| Compound | Space group | Functional | Result |
|---|---|---|---|
| hexagonal BaSr2Zn6 | P6/mmm, hexagonal | ML-r²SCAN | elastic constant C13 26 GPa |
| rhombohedral Mo6SnTe8 | R-3, rhombohedral | ML-r²SCAN | maximum plasma frequency 1.39 eV |
| Rh5VNb3 | P63/mcm | ML-r²SCAN | ρ0 × λ 17.5 ×10⁻¹⁶ Ω m² |
| orthorhombic Ag12Ti3V | Pca21, orthorhombic | ML-r²SCAN | spin polarization at EF 10 % |